Estimates from a network trained on simulations for known or invented materials (not calculations).

[ML-r²SCAN+rVV10] SrZnS2 (P42/m): in-plane electron effective mass m*ab = 0.5 mₑ
[ML-r²SCAN+rVV10] Na2MoBr6 (I4/mmm): in-plane electron effective mass m*ab = 1.2 mₑ
[ML-r²SCAN] PdPa2O6 (P-31m): in-plane electron effective mass m*ab = 6 mₑ
[ML-r²SCAN+rVV10] CsRb2Cd2Cl7 (I4/mmm): in-plane electron effective mass m*ab = 0.4 mₑ
[ML-r²SCAN] FrBa2Zn2F9 (R3m): in-plane electron effective mass m*ab = 0.5 mₑ
[ML-r²SCAN+U+rVV10] CoGe2I6 (P-31m): in-plane electron effective mass m*ab = 4 mₑ
[ML-r²SCAN] K3HgCd2F9 (P-3m1): in-plane electron effective mass m*ab = 0.5 mₑ
[ML-r²SCAN+rVV10] CsLaPo2 (P63/mmc): in-plane electron effective mass m*ab = 0.5 mₑ
[ML-r²SCAN+rVV10] CaKScBr6 (P-31c): in-plane electron effective mass m*ab = 19 mₑ
[ML-r²SCAN] Cs2Rb3ZnHgH9 (R3m): in-plane electron effective mass m*ab = 0.7 mₑ
[ML-r²SCAN] RbLi2NbO4 (I-42m): in-plane electron effective mass m*ab = 1.1 mₑ
[ML-r²SCAN] NiHfO3 (R-3): in-plane electron effective mass m*ab = 9 mₑ
[ML-r²SCAN+rVV10] CsNaTe2 (P63/mmc): in-plane electron effective mass m*ab = 0.7 mₑ
[ML-r²SCAN+rVV10] Cd4BeS5 (I-4): in-plane electron effective mass m*ab = 0.20 mₑ
[ML-r²SCAN+rVV10] CaSr8Sb6 (R-3): in-plane electron effective mass m*ab = 0.7 mₑ
[ML-r²SCAN] magnesium fluoride (MgF2) (P-31m): in-plane electron effective mass m*ab = 0.5 mₑ
[ML-r²SCAN] ScSn2O4Br (P4/mmm): in-plane electron effective mass m*ab = 0.4 mₑ
[ML-r²SCAN] Gd3NiGaS7 (P63): in-plane electron effective mass m*ab = 11 mₑ
[ML-r²SCAN+rVV10] RbCs2OBr (P4/mmm): in-plane electron effective mass m*ab = 0.4 mₑ
[ML-r²SCAN+U+rVV10] RbAgMoCl6 (P312): in-plane electron effective mass m*ab = 4 mₑ
[ML-r²SCAN] Rb2ZnCl2F2 (I4/mmm): in-plane electron effective mass m*ab = 0.5 mₑ
[ML-r²SCAN+rVV10] Mg2Sc2Te5 (P-3m1): in-plane electron effective mass m*ab = 0.5 mₑ
[ML-r²SCAN] Gd6SO12 (R-3): in-plane electron effective mass m*ab = 1.6 mₑ
[ML-r²SCAN] Mn2InCr3Te8 (R-3m): in-plane electron effective mass m*ab = 0.4 mₑ
[ML-r²SCAN] RaSrOsO6 (P312): in-plane electron effective mass m*ab = 1.1 mₑ
[ML-r²SCAN] SrScAsO6 (P312): in-plane electron effective mass m*ab = 1.5 mₑ
[ML-r²SCAN] CsKAuH3 (P63/mmc): in-plane electron effective mass m*ab = 0.7 mₑ
[ML-r²SCAN] LiCaAlF6 (P-31c): in-plane electron effective mass m*ab = 0.6 mₑ
[ML-r²SCAN] BiGaNiO4 (P63): in-plane electron effective mass m*ab = 1.6 mₑ
[ML-r²SCAN] Cu4CdZnGe2S8 (P-42m): in-plane electron effective mass m*ab = 0.16 mₑ
[ML-r²SCAN] LaHTe (P-6m2): in-plane electron effective mass m*ab = 0.4 mₑ
[ML-r²SCAN] Na3B3O4(OH)4 (P-4): in-plane electron effective mass m*ab = 0.6 mₑ